Estimated by a model fitted to DFT

compound, method, remark, result
InP (110) deposited on ferroelectric orthorhombic HfO2 (110), ML-estimated r²SCAN+rVV10, -, interface separation energy 0.87 J/m2
VH2 (111) deposited on RbAgO (101), ML-estimated r²SCAN+rVV10, this method failed a lab check: work of separation, interface separation energy 0.31 J/m2
MnP-structured NiGe (111) covered by Hf (0001), ML-estimated r²SCAN+rVV10, "this method has passed no lab check, and failed one on pairs that react", work of interfacial separation per unit area 3.81 J/m2
NiMnSb (110) deposited on CoCr2O4 (110), ML-estimated r²SCAN+rVV10, this method failed a lab check: work of separation, interface separation energy 2.28 J/m2
CuAu (110) deposited on Cd (0001), ML-estimated r²SCAN+rVV10, -, interface separation energy 2.03 J/m2
Pr (0001) deposited on AlInN2 (010) [wurtzite (10-10)], ML-estimated r²SCAN+rVV10, this method failed a lab check: work of separation, interface separation energy 2.78 J/m2
YbHg (111) deposited on Fe3Si (111), ML-estimated r²SCAN+rVV10, -, interface separation energy 2.28 J/m2
HfB2 (10-11) deposited on Lu (0001), ML-estimated r²SCAN+rVV10, -, interface separation energy 3.39 J/m2
CaAg (001) deposited on Ba3SnO (110), ML-estimated r²SCAN+rVV10, -, interface separation energy 0.83 J/m2
Fm-3m DyH2(111) on P6/mmm NbAu2(11-20), ML-estimated r²SCAN+rVV10, -, interface separation energy 2.59 J/m2
LiGa (110) deposited on Ni2Si (001), ML-estimated r²SCAN+rVV10, -, interface separation energy 2.57 J/m2
NbSi2 (0001) deposited on La4Ti3O12 (0001), ML-estimated r²SCAN+rVV10, this method failed a lab check: work of separation, interface separation energy 1.13 J/m2
Na2Te (110) deposited on Sc4C3 (110), ML-estimated r²SCAN+rVV10, -, interface separation energy 1.05 J/m2
Amm2 BaTiO3(010) on C2/m Gd3BiO3(100), ML-estimated r²SCAN+rVV10, -, interface separation energy 1.63 J/m2
Ga (001) deposited on Pt3Ge2 (100), ML-estimated r²SCAN+rVV10, -, interface separation energy 2.72 J/m2
Y(0001) on PbWO4(001) (scheelite structure), ML-estimated r²SCAN+rVV10, this method failed a lab check: a work of adhesion's change between two substrates, work of interfacial separation per unit area 2.09 J/m2